Properties predicted by machine learning (not calculations):

* Cu₂ZrSeS₂ in No. 12: ML-r²SCAN+rVV10 and r²SCAN total infrared absorption intensity 1467 km/mol
* BaRu₂O₅ in No. 62: ML-r2SCAN maximum on-site magnetic moment 0.9 μB
* MgGa₂GeO₆ in No. 74: ML-r²SCANh D_calc 5.3 g/cm^3
* MnRuGe in No. 189: ML-r2SCAN real part ε_1 of the complex permittivity for 633 nm light 8